Calculated results with some random noise added

monoclinic HfO2 [P21/c], N interstitial and an interstitial N atom side by side | approximate HSE06 (remark: the host may rearrange around N_i–N_i(-4); N_i–N_i(-4) may not be converged; N_i(-3) can rearrange into a lower defect; the host may rearrange around N_i(-3); N_i can rearrange into a lower defect) | complex binding energy, N_i(-3) + N_i(-1) → N_i–N_i(-4): 1.21 eV